ML estimates for possibly hypothetical materials:

[ML-DFT-r2SCAN] amorphous Fe74B13Zr13 (remark: a learned potential made the glass; the modulus is about 15% above a fully relaxed glass's): Young's modulus = 138 GPa
[ML-r2SCAN+rVV10] amorphous Ge29Sb18In17Se36 (remark: a learned potential made the glass): Young's modulus = 37 GPa
[ML-r2SCAN+rVV10] a-SiO₂–GeO₂–MgO (47 mol% SiO₂, 36 mol% GeO₂, 17 mol% MgO) (remark: a learned potential made the glass): Young's modulus = 65 GPa
[ML-r2SCAN+rVV10] amorphous Zr55Sb26Sr19 oxide (remark: a learned potential made the glass): Young's modulus = 100 GPa